Values estimated by a neural network (not simulated directly)

CuS₇SnTb₃ (P6₃), Mg substitutional on Tb (Mg_Tb), in the growth that favours it most / ML-r²SCAN with HSE06 band edges (remark: further charges may be stable) / formation energy with Fermi level in mid gap: 0.99 eV